# Properties predicted by machine learning for possibly hypothetical materials (not simulated directly)

- TiAl(101) bonded to baddeleyite-structured HfO2(111): ML-r²SCAN+rVV10 (remark: this method failed a lab check) reversible work per unit area to separate the interface into two free surfaces 1.63 J/m^2